Machine-learning estimates, not calculations

- V(100) deposited on MoP(10-10): ML-estimated r2SCAN+rVV10 interface separation energy 4.25 J m-2
- LaMg(110) deposited on AlF3(11-20): ML-estimated r2SCAN+rVV10 (remark: this method failed a lab check: work of separation) interface separation energy 0.92 J m-2
- Fm-3m RbI(110) on P42/nmc ZrO2(100): ML-estimated r2SCAN+rVV10 interface separation energy 0.5 J m-2
- P63/mmc Hf(0001) on Pm-3m YPd3(111): ML-estimated r2SCAN+rVV10 interface separation energy 3.8 J m-2
- VIr3(100) deposited on HfB2(0001): ML-estimated r2SCAN+rVV10 interface separation energy 6.93 J m-2
- CdF2(110) deposited on PbSe(110): ML-estimated r2SCAN+rVV10 interface separation energy 0.69 J m-2
- Ti2AlN(10-10) deposited on HfN(100): ML-estimated r2SCAN+rVV10 interface separation energy 1.43 J m-2
- Zr5Te6(10-10) deposited on BaZnF4(110): ML-estimated r2SCAN+rVV10 (remark: this method failed a lab check: work of separation) interface separation energy 0.75 J m-2
- monoclinic ZrO2(110) deposited on GaGeTe(0001): ML-estimated r2SCAN+rVV10 interface separation energy 0.38 J m-2
- V5Si3(101) deposited on PrCd(111): ML-estimated r2SCAN+rVV10 interface separation energy 2.86 J m-2
- R-3m RbTmO2(10-14) on R-3m RbSmSe2(10-14): ML-estimated r2SCAN+rVV10 interface separation energy 0.66 J m-2
- Pt2B(0001) deposited on ZnSb(100): ML-estimated r2SCAN+rVV10 (remark: this method failed a lab check: work of separation) interface separation energy 2.28 J m-2
- Y2Ge2O7(001) deposited on CaO2(001): ML-estimated r2SCAN+rVV10 interface separation energy 1.05 J m-2
- Nb5B6(010) deposited on Ti5Si4(001): ML-estimated r2SCAN+rVV10 interface separation energy 4.3 J m-2
- TiAl(110) deposited on Sb2Se3(100): ML-estimated r2SCAN+rVV10 (remark: this method failed a lab check: work of separation) interface separation energy 1.57 J m-2
- Sr3SnO(100) deposited on ScB2(11-20): ML-estimated r2SCAN+rVV10 interface separation energy 1.79 J m-2
- Pt3Ge2(001) deposited on NiSb(10-11): ML-estimated r2SCAN+rVV10 interface separation energy 2.04 J m-2
- P6/mmm ZrB2(10-11) on R-3m LiPb(10-11): ML-estimated r2SCAN+rVV10 interface separation energy 1.6 J m-2
- Cr3C2(001) deposited on SrGeTeO6(11-20): ML-estimated r2SCAN+rVV10 (remark: this method failed a lab check: work of separation) interface separation energy 3.76 J m-2
- Bi(0001) deposited on CaIn2P2(10-12): ML-estimated r2SCAN+rVV10 (remark: this method failed a lab check: work of separation) interface separation energy 0.64 J m-2
- TiW(100) [bcc (100)] deposited on TbTe(100): ML-estimated r2SCAN+rVV10 interface separation energy 2.22 J m-2
- MgAg(100) deposited on PrCuS2(001): ML-estimated r2SCAN+rVV10 (remark: this method failed a lab check: work of separation) interface separation energy 1.06 J m-2
- R-3m Sr2NBr(10-14) on Fm-3m Na2Te(111): ML-estimated r2SCAN+rVV10 interface separation energy 0.55 J m-2
- Pmmn Cu3Sn(100) on Pm-3m TbMg(110): ML-estimated r2SCAN+rVV10 interface separation energy 2.22 J m-2
- Cs2Se3(110) deposited on LiC(011): ML-estimated r2SCAN+rVV10 interface separation energy 0.26 J m-2
- FeSe2(010) deposited on CaSb2O6(11-20): ML-estimated r2SCAN+rVV10 interface separation energy 1.39 J m-2
- P63/mmc Dy(0001) on P63mc GaN(0001)A: ML-estimated r2SCAN+rVV10 (remark: this method failed a lab check: work of separation) interface separation energy 4 J m-2
- VB2(10-11) deposited on Na2Se(111): ML-estimated r2SCAN+rVV10 (remark: this method failed a lab check: work of separation) interface separation energy 0.59 J m-2
- Sr3SnO(110) deposited on InSb(110): ML-estimated r2SCAN+rVV10 (remark: this method failed a lab check: work of separation) interface separation energy 0.97 J m-2
- LaB6(111) deposited on Pt(111): ML-estimated r2SCAN+rVV10 interface separation energy 3.42 J m-2
- RbAlF4(001) deposited on BaSe3(001): ML-estimated r2SCAN+rVV10 interface separation energy 0.15 J m-2
- Mo5Si3(110) deposited on Li2AgSb(110): ML-estimated r2SCAN+rVV10 (remark: this method failed a lab check: work of separation) interface separation energy 1.94 J m-2